A fitted model's guesses for real and hypothetical materials

## 1L-MoSi2N4 in contact with Ag(111)
ML-r2SCAN+rVV10 with HSE06 band edges results
remark: this method failed a lab check
electron barrier: 0.1 eV

## a-B32.8Al7.2O60
ML-r2SCAN+rVV10 results
remark: a learned potential made the glass
Young's modulus: 40 GPa

## Co5Al3 in Pbam
ML-PBEsol results
estimated band gap: 0.0 eV

## zinc thiogallate in P-42m
ML-HSE06 results
electronic permittivity: 5.3